Rough figures, taken from calculations and perturbed at random

compound & symmetry & case & theory & remark & result \\
\hline
anatase TiO$_2$ & I4$_1$/amd & interstitial Al diffusion, 3+ charge state & approximate DFT-r2SCAN & - & 3D migration energy barrier E$_m$ 1.1 eV \\
monoclinic HfO$_2$ & P2$_1$/c & interstitial Mn diffusion, 3+ charge state, unpaired electrons: 4 & approximate DFT-r2SCAN & - & migration energy in the (1 0 0) plane 3.36 eV \\
GeO2 & P3121 & S migration by the interstitial mechanism, α-quartz, charge +2 & approximate DFT-r2SCAN & - & 3D migration energy barrier E$_m$ 1.34 eV \\
zircon-type HfSiO$_4$ & I4$_1$/amd & vacancy-mediated F diffusion on the O sublattice, 3+ charge state & approximate DFT-r2SCAN & The guest and the vacancy have formal charges of one sign, so they may repel, and be kept together only by the definition; The r2SCAN search in 324 sites also met a path whose top is at only about 1.7 eV & 3D migration energy barrier E$_m$ 2.34 eV \\